I-42d ZnGeP2(101) on I4mm BaSrTi2O6(100) [perovskite (110)] was studied in ML-r2SCAN+rVV10 with HSE06 band edges, where its valence offset (film less substrate) equals 2.64 eV.
Within ML-r2SCAN+rVV10 with HSE06 band edges, rhombohedral SnSb2Te4(0001) covered by cubic ZnS(111)B is found to have a valence offset (film less substrate) of -0.63 eV.
rhombohedral RbLuSe2(0001) covered by trigonal Ge2As2Te5(0001) was studied in ML-r2SCAN+rVV10 with HSE06 band edges, where its valence offset (film less substrate) equals -0.37 eV.
Within ML-r2SCAN+rVV10 with HSE06 band edges, F-43m ZnTe(110) on I-42d CuInS2(110) is found to have a valence offset (film less substrate) of 0.23 eV.
cubic TiCoSb(110) covered by cubic Dy2O3(110), fit 2 was studied in ML-r2SCAN+rVV10 with HSE06 band edges (remark: 4f levels left out), where its valence offset (film less substrate) equals -3.21 eV.
trigonal SiO2(01-11) covered by tetragonal CuAlS2(101) was studied in ML-r2SCAN+rVV10 with HSE06 band edges, where its valence offset (film less substrate) equals 3.55 eV.
Within ML-r2SCAN+rVV10 with HSE06 band edges, cubic SrS(100) covered by hexagonal CuScO2(10-10) is found to have a valence offset (film less substrate) of -0.17 eV.
Within ML-r2SCAN+rVV10 with HSE06 band edges, cubic InP(110) covered by orthorhombic Cu2MgSiS4(010) is found to have a valence offset (film less substrate) of -0.35 eV.
Within ML-r2SCAN+rVV10 with HSE06 band edges, orthorhombic BaTiO3(100) covered by trigonal SrSb2O6(10-11) is found to have a valence offset (film less substrate) of -1.11 eV.
Within ML-r2SCAN+rVV10 with HSE06 band edges, cubic KTaO3(100) covered by orthorhombic AgCuS(010) is found to have a valence offset (film less substrate) of 1.20 eV.
Within ML-r2SCAN+rVV10 with HSE06 band edges, orthorhombic SrBi2Ta2O9(100) covered by cubic CeO2(110) is found to have a valence offset (film less substrate) of -0.12 eV.
Within ML-r2SCAN+rVV10 with HSE06 band edges, orthorhombic AlGaN2(100) [wurtzite (11-20)] covered by tetragonal Ba2ZnN2(110) is found to have a valence offset (film less substrate) of 0.73 eV.